{"formula": "ML h-BN supported on HfN(100)", "xc": "ML-r²SCAN+rVV10 with HSE06 band edges", "remark": "this method failed a lab check", "Schottky barrier height for electrons [eV]": 0.75}
{"formula": "ML arsenene supported on TiTe2", "xc": "ML-r²SCAN+rVV10 with HSE06 band edges", "remark": "this method failed a lab check", "Schottky barrier height for electrons [eV]": 1.31}
{"formula": "ML BiOCl supported on TiSe2", "xc": "ML-r²SCAN+rVV10 with HSE06 band edges", "remark": "this method failed a lab check", "Schottky barrier height for electrons [eV]": 0.79}
{"formula": "ML PdSe2 supported on Nb2CS2", "xc": "ML-r²SCAN+rVV10 with HSE06 band edges", "remark": "this method failed a lab check", "Schottky barrier height for electrons [eV]": 1.73}
{"formula": "ML MoSSe (Se side down) supported on TiC(100)", "xc": "ML-r²SCAN+rVV10 with HSE06 band edges", "remark": "this method failed a lab check", "Schottky barrier height for electrons [eV]": 0.93}
{"formula": "ML Bi2Te3 supported on Zn(0001)", "xc": "ML-r²SCAN+rVV10 with HSE06 band edges", "remark": "this method failed a lab check", "Schottky barrier height for electrons [eV]": -0.67}
{"formula": "ML SnS2 supported on Au(111)", "xc": "ML-r²SCAN+rVV10 with HSE06 band edges", "remark": "this method failed a lab check", "Schottky barrier height for electrons [eV]": 0.17}
{"formula": "ML ZrNCl supported on HfTe2", "xc": "ML-r²SCAN+rVV10 with HSE06 band edges", "remark": "this method failed a lab check", "Schottky barrier height for electrons [eV]": 0.32}